| crystal | symmetry | case | method | remark | result |
|---|---|---|---|---|---|
| hexagonal germanium (Ge) | P63/mmc | arsenic on a lattice site, growth conditions giving the lowest defect formation energy | ML-r2SCAN with HSE06 band edges | further charges may be stable | midgap formation energy 0.58 eV |
| orthorhombic aluminum tantalate (AlTaO4) | Pbcn | carbon interstitial | an ML model of the study of a defect (r2SCAN, against HSE06's band edges) | further charges may be stable | ΔEf of the defect at midgap under optimal growth conditions for its formation 3.54 eV |
| orthorhombic CuHoS2 | Pnma | magnesium at the holmium position, growth conditions giving the lowest defect formation energy | ML-r2SCAN with HSE06 band edges | further charges may be stable | midgap formation energy -0.01 eV |
| tetragonal silver gallium sulfide (AgGaS2) | I-42d | antisite sulfur on the gallium sublattice, growth conditions giving the lowest defect formation energy | ML-r2SCAN with HSE06 band edges | further charges may be stable | midgap formation energy 2.29 eV |
| orthorhombic Ta6BaO16 | Amm2 | platinum at the oxygen position | an ML model of the study of a defect (r2SCAN, against HSE06's band edges) | further charges may be stable | ΔEf of the defect at midgap under optimal growth conditions for its formation 1.22 eV |
| rhombohedral Sb2TeSe2 | R3m | magnesium at the antimony position | an ML model of the study of a defect (r2SCAN+rVV10, against HSE06's band edges) | further charges may be stable | ΔEf of the defect at midgap under optimal growth conditions for its formation -0.02 eV |
| α-PbO2-type magnesium fluoride | - | hydrogen interstitial, growth conditions giving the lowest defect formation energy | ML-r2SCAN with HSE06 band edges | further charges may be stable | midgap formation energy 1.61 eV |
| triclinic Li4KSbO5 | P-1 | antisite antimony on the lithium sublattice, growth conditions giving the lowest defect formation energy | ML-r2SCAN with HSE06 band edges | further charges may be stable | midgap formation energy 2.43 eV |